(001) monoclinic Li$_2$CuAlO$_4$ surface in P2/m, from the bulk band edges
functional: ML-HSE06
ionization potential (IP): 5.39 eV

rhombohedral Cd$_3$AsP in R$\bar{3}$
functional: ML-r2SCAN+rVV10
formation energy per atom: -0.11 eV per atom

AsN in P1
functional: ML-r2SCAN+rVV10
formation energy per atom: 0.09 eV per atom

film of WRh$_3$ on H-terminated diamond(100)
functional: ML-r2SCAN with HSE06 band edges
remark: this method failed a lab check
n-type SBH: 4.75 eV

Pd(111) on Li-ended LiAlO2(101) (γ-LiAlO2 structure)
functional: ML-r2SCAN+rVV10 with HSE06 band edges
n-type SBH: 3.38 eV

BaVO2(AsO4) in P21/c, (10-2) surface, from the bulk band edges
functional: ML-HSE06
ionization potential (IP): 8.24 eV

orthorhombic Bi$_2$ZnV$_2$O$_9$ in Cmc2$_1$
functional: ML-r2SCAN+rVV10
incompressibility: 72 GPa

amorphous As60Al29Sc11 oxynitride with 7% N
functional: an ML model of a learned potential
dens.: 3.57 g/cm³

Bi4Zr4O4S5 in P4/mmm, (001) surface
functional: ML-r2SCAN+rVV10
surface energy per unit area: 0.27 J/m2

monoclinic La$_2$AuGe in P2$_1$/m
functional: ML-r2SCAN
G: 24.9 GPa

SrTa2Ru2 in P-6c2
functional: ML-r2SCAN
bulk resistivity at room temperature: 55 μΩ-cm

rhombohedral Li$_3$PO$_4$ in R3c
functional: ML-r2SCAN
remark: without LO-TO splitting
maximum zone-center phonon frequency (no LO-TO splitting): 1083 cm-1

tetragonal Be$_2$GeTe$_4$ in I$\bar{4}$2m
functional: ML-r2SCAN and r2SCAN+rVV10
static dielectric constant: 10.8

amorphous As84Sc16 oxynitride with 9% N
functional: an ML model of a learned potential
dens.: 3.75 g/cm³

(111) tetragonal Cr$_{11}$Co$_4$ surface in P4$_2$/mnm
functional: ML-r2SCAN
work function φ: 4.14 eV

triclinic Ni$_7$Ge$_4$Bi$_6$Pd in P$\bar{1}$
functional: ML-r2SCAN
plasma frequency: 3.85 eV